Surrogate-model predictions

Ge3N4(10-10) [P31c] grown on PbF2(110) [Fm-3m]
functional: estimated r2SCAN+rVV10
work of separation per unit area: 1.3 J/m²